Machine-learning estimates, not calculations

## sapphire (Al2O3), Fe substituting for Al next to Nb at an Al site
ML-predicted HSE06 results
binding energy (positive if they attract) (between neutral defects): 1.86 eV

## β-Ga2O3, Fe at a site normally held by Ga in the first coordination shell of the Hf-on-Ga substitution
ML-estimated HSE06 results
binding energy of the complex formed via Fe_Ga(-1) + Hf_Ga(+1) → Fe_Ga–Hf_Ga(0): 0.61 eV

## rutile TiO2, nearest-neighbor pair of a Mn_i interstitial and a gallium atom occupying a titanium site
estimated HSE06 results
defect-pair binding energy for Ga_Ti(-1) + Mn_i(+2) → Ga_Ti–Mn_i(+1): 0.41 eV

## 4H-SiC [P63mc], single Al atom replacing Si and F at an interstitial site side by side
estimated HSE06 results
binding energy (positive if they attract) (Al_Si(-1) + F_i(-1) → Al_Si–F_i(-2)): -0.27 eV